ML-r2SCAN meta-GGA predicts that Ac3Cu2Sb3H3Au in C2/c, monoclinic (300 K) has an isotopically pure lattice thermal conductivity of 2.15 W/(m K).
ML-r2SCAN meta-GGA gives Na2SeS4 in Pban, orthorhombic (temperature: 300) a mean lattice thermal conductivity with one isotope of each element at 300 K by the Boltzmann equation in r2SCAN of 0.77 W/(m K).
ML-r2SCAN+rVV10 predicts that BiSr2Br in I41/amd, tetragonal (300 K) has an isotopically pure lattice thermal conductivity of 1.25 W/(m K).
ML-r2SCAN+rVV10 predicts that ArBa5In2Se10 in Cmcm, orthorhombic has a mean lattice thermal conductivity with one isotope of each element at 300 K by the Boltzmann equation in r2SCAN of 0.62 W/(m K).